{"formula": "monolayer α-In2Se3 (octahedral In down) in contact with Sb(01-12)", "xc": "ML-r2SCAN+rVV10", "work of separation without relaxation [J/m²]": 0.36}
{"formula": "amorphous SiO2–HfO2 dielectric stack incorporating a layer of Sr–Te–O with cation fractions of 50% Sr and 50% Te", "xc": "ML-r2SCAN", "remark": "a learned potential made the glass; this method failed a lab check; the HfO2 is largely crystalline", "V_th shift [V]": -0.909}
{"formula": "FeW gate electrode on a-Al2O3, with 4.5 interfacial O atoms per nm²", "xc": "ML-r2SCAN", "remark": "a learned potential made the glass", "ideal work of separation with unrelaxed surfaces [J/m²]": 2.11}
{"formula": "bilayer SbTe3", "xc": "ML-r2SCAN+rVV10", "remark": "this method failed a lab check", "W_sep [J/m²]": 0.400}
{"formula": "Ba2BeSb2", "sg": "Ibam", "xc": "ML-r2SCAN+rVV10", "estimated VBM–CBM gap [eV]": 0.51}
{"formula": "Al3CuP2Se2", "sg": "P-4m2", "case": "Ru on the Cu site (Ru_{Cu})", "xc": "ML-r2SCAN with HSE06 band edges", "remark": "further charges may be stable", "E(+/0) - E_VBM [eV]": 0.82}
{"formula": "Gd4Bi3", "sg": "R-3m", "case": "(01-15) surface", "xc": "ML-r2SCAN+rVV10", "surface energy γ [J/m²]": 0.87}
{"formula": "monolayer h-BN in contact with NbN(100)", "xc": "ML-r2SCAN+rVV10", "work of separation without relaxation [J/m²]": 0.54}
{"formula": "amorphous Zr58Nb42 oxynitride with 40% N", "xc": "ML-r2SCAN", "remark": "a learned potential made the glass", "static dielectric constant": 29.7}
{"formula": "CsFeSe3", "sg": "P-1", "case": "300 K", "xc": "ML-r2SCAN+rVV10", "lattice thermal conductivity κ_l in the absence of isotopic disorder [W/m·K]": 0.69}
{"formula": "cubic TiN(100)/cubic BAs(110) stack", "xc": "ML-r2SCAN+rVV10 with HSE06 band edges", "remark": "this method failed a lab check", "Schottky barrier height for electrons [eV]": 1.34}
{"formula": "monolayer PbI2 on Ag(110)", "xc": "ML-r2SCAN+rVV10 with HSE06 band edges", "remark": "this method failed a lab check", "Schottky barrier height for electrons [eV]": -0.26}
{"formula": "hexagonal Si3N4(10-10)/hexagonal GaN(11-20) interface", "xc": "ML-r2SCAN+rVV10 with HSE06 band edges", "E_v(film) - E_v(substrate) [eV]": 0.01}
{"formula": "β-Al0.25In0.5Ga1.25O3/β-Al1.5In0.5O3 on β-Al1.25Ga0.75O3(001)", "xc": "an ML model of a dielectric-dependent hybrid+SOC", "remark": "this method failed a lab check", "E_c(second layer) - E_c(first layer) [eV]": 1.07}
{"formula": "CaNb2Se4", "sg": "Pbcm", "case": "temperature: 300", "xc": "ML-r2SCAN", "average lattice thermal conductivity κ_L at 300 K without isotope scattering (Boltzmann transport equation, r2SCAN) [W/m·K]": 6.7}
{"formula": "Hf3Mo on amorphous ZrO2", "xc": "ML-r2SCAN", "remark": "a learned potential made the glass; this method failed a lab check", "effective work function (EWF) [eV]": 3.70}